# Estimates from a network trained on simulations for materials that may not exist

When glassy Te–Mg–Sr–O (20.9 at.% Te, 15.8 at.% Mg, 2.8 at.% Sr and 60.5 at.% O) is calculated with ML-r²SCAN (remark: a learned potential made the glass), the ΔEf is -2.0 eV per atom.